Rb$_3$ZnF$_5$ (I4/mcm)
functional: ML-r2SCAN+rVV10 shifted to the HSE06 gap
real part of the complex refractive index at 589 nm: 1.45